Crystal & Space group & Method & Remark & Result \\
\hline
MgBeTlF7 & Cmce, #64 & ML-HSE06 & - & predicted Eg 5.09 eV \\
K2Ti(BO3)2 & R-3m, #166 & ML-r2SCAN & - & predicted Eg 2.36 eV \\
ordered Ti0.5Zr2.5Si2 (120) & P4/m, #83 & ML-r2SCAN & - & specific surface energy 2.08 J/m^2 \\
MgHgSn2P2 (11-20) & P-3m1, #164 & ML-r2SCAN+rVV10 & - & work function φ 4.29 eV \\
PtTe/monolayer PdS2 junction & - & ML-r2SCAN+rVV10 & - & unrelaxed interfacial cleavage energy 0.32 J/m^2 \\
PtIn2/4H-SiC(000-1) Schottky junction & - & ML-r2SCAN with HSE06 band edges & this method failed a lab check & electron Schottky barrier 1.37 eV \\
MgO-La2O3-ZrO2 glass (18.3 mol% La2O3 and 10.7 mol% ZrO2, balance MgO) & - & ML-r2SCAN+rVV10 & a learned potential made the glass & energy of formation ΔEf -3.22 eV/atom \\
SrCa3Ag & Cm & ML-r2SCAN & - & predicted Eg 0.00 eV \\
amorphous Sn68Pb28As4 & - & ML-r2SCAN+rVV10 & a learned potential made the glass & mass density (ρ) 6.97 g/cm3 \\
ZnO-In2O3-Ga2O3-SnO2 glass (12.1 mol% In2O3, 9.7 mol% SnO2 and 9.1 mol% Ga2O3, balance ZnO) & - & ML-r2SCAN+rVV10 & a learned potential made the glass & mass density (ρ) 5.96 g/cm3 \\
PdMnCuF6 & P312 & ML-r2SCAN+U & - & hole mass 4.6 m_e \\
K2In2Te3 & P1 & ML-r2SCAN+rVV10 & - & electron band mass 0.45 m_e \\